These calculated values have been blurred a little, so none is exact

- wurtzite GaN, Be substituting for Ga beside As on the N site: approximate HSE06 (remark: As_N–Be_Ga can rearrange into a lower defect) pair binding energy (As_N(+1) + Be_Ga(0) + h⁺ → As_N–Be_Ga(+2)) 2.03 eV
- silicon, Cl at an interstitial site next to the Sn_Si substitutional defect: approximate HSE06 binding energy with pair and constituents neutral -0.19 eV